Estimates from a network trained on simulations for known or invented materials (not simulated directly).

Calculations on Pm-3m NdCd(111) on Cmce CoGe2(201) with ML-r2SCAN+rVV10 yield a contact potential difference Φ(film) − Φ(substrate) of -2.0 eV.
Calculations on NaFe12Sb6 [#162] with ML-r2SCAN meta-GGA yield a magnetic moment of 1.64 μB/atom.
With ML-r2SCAN meta-GGA, we obtain for ScNiRhIn [#51] a Fermi velocity v_F (rms) of 4.5 ×10⁵ m/s.
With ML-r2SCAN meta-GGA, we obtain for V6PdGa [#200] an ε″(633 nm) of 33.